Machine-learning estimates, not calculations

| Compound | Symmetry | System | Functional | Result |
|---|---|---|---|---|
| wurtzite gallium mononitride | P63mc | C_N-La_Ga complex | surrogate HSE | E_bind (isolated defects minus complex) for C_N^{3+} + La_Ga^{1+} + h⁺ → (C_N-La_Ga)^{5+} 1.63 eV |
| ZB gallium monoarsenide | - | complex of an arsenic-site vacancy and a vanadium interstitial | ML-predicted HSE | E_bind (isolated defects minus complex) for V_As^{0} + vanadium_i^{1+} → (V_As-vanadium_i)^{1+} 1.69 eV |
| theta-Al2O3 | C2/m | As on O's site next to Mn on Al's site | ML-predicted HSE | E_bind (isolated defects minus complex) for As_O^{1+} + Mn_Al^{0} → (As_O-Mn_Al)^{1+} 1.33 eV |
| 4H-SiC | P63mc | Sn on C's site next to interstitial F | estimated HSE | E_bind (isolated defects minus complex) for Fermi level in the middle of the gap 0.51 eV |